Formula & Symmetry & Theory & m$_{e}$* [m_e] \\
\hline
La$_{3}$NSe$_{3}$ & Pnma & ML-r2SCAN & 0.63 \\